# Approximate values from a learned model for possibly hypothetical materials

- Sn2GeSi in P4/nmm: ML-r2SCAN shear modulus 35.5 GPa
- Ba8Pt8WTe7O48 in P312: ML-r2SCAN shear modulus 39.9 GPa
- Au3BS4 in I-42m: ML-r2SCAN shear modulus 19.0 GPa
- ScSbS4 in P-1: ML-r2SCAN+rVV10 shear modulus 17.4 GPa
- LiCu3 in Cmmm: ML-r2SCAN shear modulus 42.4 GPa
- Y2Nb3Sn5 in Ibam: ML-r2SCAN shear modulus 42.1 GPa
- Sr3CaSn3B16Pt11 in P-62m: ML-r2SCAN shear modulus 64 GPa
- Zr6Rh2Ga in P-62m: ML-r2SCAN shear modulus 38.4 GPa